Surrogate-model predictions

alpha-Al2O3 (R-3c), Sc_Al substitution beside N substituting for O by ML-predicted HSE06 (remark: shallow levels aren't counted) => +1/0 level relative to the VBM 1.56 eV
zinc-blende GaAs, As_Ga-Br_As complex by ML-predicted HSE06 (remark: shallow levels aren't counted) => energy of the +2/0 transition above the valence band top 0.96 eV
monoclinic ZrO2 (P21/c), As on the O sublattice and W on the Zr sublattice side by side by ML-HSE06 (remark: shallow levels aren't counted) => thermodynamic charge transition level (-1/-2) from the valence band 4.86 eV
wurtzite ZnO, nearest-neighbor pair of a V_Zn vacancy and Cd in place of one Zn atom by ML-estimated HSE06 (remark: shallow levels aren't counted) => ε(+1/0) above the valence band maximum 0.4 eV
β-Si3N4, defect pair of carbon on the nitrogen site and vanadium at an interstitial site by ML-estimated DFT-HSE06 (remark: shallow levels aren't counted) => E(+2/+1) - E_VBM 0.58 eV
monoclinic HfO2, C_Hf substitutional defect immediately neighbouring an interstitial Cu atom by ML-predicted HSE06 (remark: shallow levels aren't counted) => +1/-1 thermodynamic level (from VBM) 3.66 eV
α-quartz SiO2, As in place of one O atom next to the O vacancy by estimated HSE06 (remark: shallow levels aren't counted) => ε(0/-1) − E_V 4.4 eV
rutile GeO2, F-on-O substitution as a nearest neighbour of the C-on-O substitution by estimated HSE06 (remark: shallow levels aren't counted) => energy of the +7/+5 transition above the valence band top 0.42 eV